Surrogate-model predictions

periclase (MgO), Ba-Ga pair (Ba_Mg–Ga_Mg)
functional: surrogate HSE
binding energy (positive = bound) for (Ba_Mg–Ga_Mg) (q = -1) from Ba_Mg (q = 0) + Ga_Mg (q = -1): 0.29 eV

monoclinic HfO₂ [P2₁/c], Sn-N pair (Sn_Hf–Nᵢ)
functional: estimated HSE
binding energy (positive = bound) for (Sn_Hf–Nᵢ) (q = +2) from Sn_Hf (q = 0) + Nᵢ (q = +2): 0.3 eV

4H-SiC, Ge-Zn pair (Ge_Si–Zn_C)
functional: ML-estimated HSE
binding energy (positive = bound) for (Ge_Si–Zn_C) (q = +2) from Ge_Si (q = 0) + Zn_C (q = +2): 0.16 eV

sapphire (Al₂O₃), S-Zn pair (S_O–Zn_Al)
functional: ML-HSE
binding energy (positive = bound) for (S_O–Zn_Al) (q = +5) from S_O (q = +4) + Zn_Al (q = +1): 2.19 eV

cubic Sc₂O₃ [Ia3̄], La-Li pair (La_Sc–Li_Sc)
functional: ML-estimated HSE
binding energy (positive = bound) for (La_Sc–Li_Sc) (q = +1) from La_Sc (q = 0) + Li_Sc (q = +1): 0.93 eV

2H-MoS₂ [P6₃/mmc], Ba-La pair (Ba_Mo–La_Mo)
functional: estimated HSE
binding energy (positive = bound) for (Ba_Mo–La_Mo) (q = 0) from Ba_Mo (q = 0) + La_Mo (q = 0): 1.26 eV

2H-WSe₂, Zr-H pair (Zr_W–Hᵢ)
functional: ML-predicted HSE
binding energy (positive = bound) for (Zr_W–Hᵢ) (q = -1) from Zr_W (q = -2) + Hᵢ (q = +1): 1.12 eV

wurtzite GaN [P63mc], Ge on Ga's site next to Sb on Ga's site
functional: ML-predicted HSE
binding energy (positive = bound) for (Ge_Ga–Sb_Ga) (q = +3) from Ge_Ga (q = +1) + Sb_Ga (q = +2): -0.89 eV

diamond-cubic Ge, Si-Sn pair (Si_Ge–Sn_Ge)
functional: estimated HSE
binding energy (positive = bound) for (Si_Ge–Sn_Ge) (q = 0) from Si_Ge (q = 0) + Sn_Ge (q = 0): 0.01 eV

alpha-quartz SiO2 [P3221], S on O's site next to interstitial N
functional: estimated HSE
binding energy (positive = bound) for (S_O–Nᵢ) (q = +1) from S_O (q = 0) + Nᵢ (q = +1): 1.45 eV

bixbyite In2O3 [Ia-3], Ca on In's site next to Ca on In's site
functional: ML-predicted HSE
binding energy (positive = bound) for (Ca_In–Ca_In) (q = -2) from Ca_In (q = -1) + Ca_In (q = -1): -0.46 eV

zinc-blende ZnSe, As-In pair (As_Zn–In_Zn)
functional: estimated HSE
binding energy (positive = bound) for (As_Zn–In_Zn) (q = 0) from As_Zn (q = -1) + In_Zn (q = +1): 0.55 eV

zircon-type HfSiO₄, Ag-Cu pair (Ag_Si–Cuᵢ)
functional: surrogate HSE
binding energy (positive = bound) for (Ag_Si–Cuᵢ) (q = +1) from Ag_Si (q = -1) + Cuᵢ (q = +2): 1.94 eV

ZnGaInO₄ [P2/m], Y-N pair (Y_Ga–Nᵢ), an ordered alloy
functional: ML-HSE
binding energy (positive = bound) for EF at midgap: 0.22 eV

zinc-blende GaP [F-43m], Cu on Ga's site next to interstitial K
functional: estimated HSE
binding energy (positive = bound) for (Cu_Ga–Kᵢ) (q = -1) from Cu_Ga (q = -2) + Kᵢ (q = +1): 1.04 eV

BN [F4̄3m], Ca-S pair (Ca_B–S_N)
functional: estimated HSE
binding energy (positive = bound) for (Ca_B–S_N) (q = +1) from Ca_B (q = 0) + S_N (q = +1): 0.48 eV

monoclinic ZrO2 [P21/c], F on O's site next to Mn on Zr's site
functional: surrogate HSE
binding energy (positive = bound) for neutral defects: 3.5 eV

CuAu-I ordered GaInAs₂ [P4̄m2], Li-Zn pair (Li_Ga–Zn_Ga), an ordered alloy
functional: ML-predicted HSE
binding energy (positive = bound) for neutral defects: 0.17 eV

rhombohedral AlLaO₃, Sn-F pair (Sn_La–Fᵢ)
functional: ML-HSE
binding energy (positive = bound) for (Sn_La–Fᵢ) (q = -2) from Sn_La (q = -1) + Fᵢ (q = -1): 0.27 eV

wurtzite AlN [P63mc], S on N's site next to interstitial Cl
functional: estimated HSE
binding energy (positive = bound) for neutral defects: 2.84 eV

α-quartz GeO₂, Hf-Sn pair (Hf_Ge–Sn_Ge)
functional: surrogate HSE
binding energy (positive = bound) for neutral defects: -0.07 eV

zinc-blende GaAs [F-43m], vacancy of As next to interstitial Mn
functional: ML-HSE
binding energy (positive = bound) for neutral defects: 2.04 eV

zinc-blende ZnS [F-43m], interstitial H next to interstitial Mn
functional: surrogate HSE
binding energy (positive = bound) for EF at the VBM: -0.84 eV

ZrHfO₄ [Pc], Al-W pair (Al_Zr–W_Hf), an ordered alloy
functional: ML-HSE
binding energy (positive = bound) for EF at midgap: 0.68 eV

ZrSiO₄ [I4₁/amd], C interstitial next to the vanadium interstitial
functional: estimated HSE
binding energy (positive = bound) for (Cᵢ–vanadiumᵢ) (q = +1) from Cᵢ (q = 0) + vanadiumᵢ (q = +1): 1.95 eV

diamond cubic Si [Fd-3m], P on Si's site next to interstitial Si
functional: ML-estimated HSE
binding energy (positive = bound) for neutral defects: 1.24 eV

hexagonal La₂O₃ [P3̄m1], Te-vacancy pair (Te_O–v_O)
functional: estimated HSE
binding energy (positive = bound) for neutral defects: 0.68 eV

anatase (TiO2), Be on Ti's site next to K on Ti's site
functional: estimated HSE
binding energy (positive = bound) for EF at the CBM: 0.13 eV

rutile SnO2 [P42/mnm], Fe on Sn's site next to Nb on Sn's site
functional: surrogate HSE
binding energy (positive = bound) for neutral defects: 0.23 eV

sinoite (Si₂N₂O), As-F pair (As_Si–F_O)
functional: surrogate HSE
binding energy (positive = bound) for (As_Si–F_O) (q = +2) from As_Si (q = +1) + F_O (q = +1): -0.88 eV

beta-Si₃N₄ [P6₃/m], Li-Li pair (Liᵢ–Liᵢ)
functional: ML-HSE
binding energy (positive = bound) for (Liᵢ–Liᵢ) (q = 0) from Liᵢ (q = -1) + Liᵢ (q = +1): 1.82 eV

Cu₂O [Pn3̄m], La-N pair (La_Cu–N_O)
functional: ML-HSE
binding energy (positive = bound) for neutral defects: 1.65 eV